Estimates, from a fitted model

Columns: ML-estimated effective electron mass [m_e]; ML-estimated modulus of rigidity [GPa]
CdSnSb2 = 0.0188 18.5
CSn = 0.186 97
SeCl5 = 1.97 4.70
Bi3La1.61Sr2.39 = 0.376 22.8
PbS3Tl4 = 0.239 12.5
Sn0.4978TeGe0.4978 = 0.182 13.6
RbBeP = 0.454 28.0